At the ML model of the study of a defect (r²SCAN+rVV10, against HSE06's band edges) level, a Hᵢ center in HgAg₂GeTeSe₃ (No. 8) (remark: further charges may be stable) shows a ΔE_f of the defect at midgap under optimal growth conditions for its formation of 1.08 eV.
According to ML-r²SCAN+rVV10 with HSE06 band edges, Cr(110) on BaSO4(001) (baryte structure) has an n-type SBH of 3.25 eV.
According to ML-r²SCAN, LaTiMn₉B₉Mo (No. 63) has a resistivity ρ at 300 K of 79 uOhm cm.
According to ML-r²SCAN with HSE06 band edges, O-terminated diamond(001) with a Zr₂Rh overlayer (remark: this method failed a lab check) has an n-type SBH of 3.27 eV.
According to ML-r²SCAN+rVV10, the Ir(100)/HfSe₂ monolayer contact has a work of separation without relaxation of 1.54 J/m2.
At the ML-r²SCAN level, a v_Cu⁰ center in Cu₂CaS₄ (No. 36) (in the copper-rich limit) shows a ΔE_f of 0.99 eV.
According to ML-r²SCAN, the (001) surface of CuCd2GaSe4 (I-42m) has an ionisation energy of 4.84 eV.
According to ML-r²SCAN+rVV10 with HSE06 band edges, the cubic Fe₄N(100)/TiSi2-type RuAl₂(101) interface (remark: this method failed a lab check) has an n-type SBH of 0.77 eV.
According to ML-HSE, Ni₂InSc₂YO₇ (No. 122) has a static dielectric constant κ of 24.1.
At the ML-r²SCAN+D3 level, aluminum-germanium-arsenic-tellurium glass (15 at.% Al, 12 at.% Ge, 30 at.% As and 43 at.% Te) (remark: a learned potential made the glass) shows a formation energy per atom of -0.08 eV atom⁻¹.
At the ML-r²SCAN level, the (011) surface of RhMgKF₆ (No. 74) (from the bulk band edges) shows an ionisation energy of 5.73 eV.
According to ML-r²SCAN+rVV10, In₆CrBa₃SiTe₁₅ (No. 60) has a predicted E_gap of 0.33 eV.